Estimated by a model fitted to DFT

ML-HSE06 hybrid DFT predicts that a Ge atom occupying a Si lattice site paired with a Mg atom occupying a C lattice site in 4H-silicon carbide has a complex binding energy (Ge_Si^{×} + Mg_C′′ -> (Ge_Si-Mg_C)′′, energy released on pairing) of 0.01 eV.
surrogate HSE06 hybrid DFT predicts that Al on Hf's site next to Sn on Hf's site in HfO2 in Pca21 has a complex binding energy (neutral pair from neutral constituents, energy released on pairing) of 0.17 eV.